Formula, Symmetry, Method, ε∞
NaSr2ReO6, I4/m, ML-r²SCAN, 4.07